Learned estimates of DFT results for possibly hypothetical materials (not simulated directly):

[ML-r2SCAN] Ni8N in Fm-3m: plasma energy = 3.23 eV
[ML-r2SCAN] Fe3La metallic glass (remark: a learned potential made the glass; the modulus is about 15% above a fully relaxed glass's): E-modulus = 62 GPa